Surrogate-model predictions

Formula & Functional & Remark & Work of separation (WoS) [J/m2] \\
\hline
orthorhombic OsAs$_2$(010) with an orthorhombic CuSbS$_2$(001) overlayer & surrogate r2SCAN+rVV10 & - & 0.88 \\
R-3m La2GeI2(0001) on R-3c Ga2O3(10-11) & surrogate r2SCAN+rVV10 & - & 0.33 \\
cubic CdTe(100) with a cubic K$_2$O(110) overlayer & surrogate r2SCAN+rVV10 & - & 0.81 \\
cubic Cu$_3$TaS$_4$(100) with a tetragonal Hf$_3$Te$_2$(001) overlayer & surrogate r2SCAN+rVV10 & this method failed a lab check: work of separation & 0.68 \\